formula & symmetry & theory & remark & result \\
\hline
Al2GeSe & I-42d & ML-r²SCAN+rVV10 & - & directionally averaged lattice thermal conductivity κ_l at 300 K for a monoisotopic composition (Peierls–Boltzmann equation, r2SCAN) 24.1 W m⁻¹ K⁻¹ \\
amorphous Si–B–Al–Mg–O (24.4 at.% Si, 6 at.% B, 3.9 at.% Al, 1.1 at.% Mg and 64.7 at.% O) & - & ML-r²SCAN+rVV10 & a learned potential made the glass & Young's modulus E 61 GPa \\
(001) Nb4O5 surface & I4/m & ML-r2SCAN meta-GGA & - & E_vac − E_F 2.96 eV \\
Sn(100) bonded to corundum-structured In2O3(0001) & - & ML-r²SCAN+rVV10 with HSE06 band edges & - & electron injection barrier -0.49 eV \\